ML estimates for materials that may not exist (not calculations)

At the ML model of the study of adsorption in HSE06 (starting from r2SCAN's structures) level, a (010)-oriented ZrY2Si surface (space group Cmcm) shows a HSE06-calculated hydrogen adsorption energy ΔE_H of -0.86 eV.
At the ML-DFT (r2SCAN) level, a (101)-oriented MgNiIr surface (space group Imma) shows a specific surface energy of 1.83 J m⁻².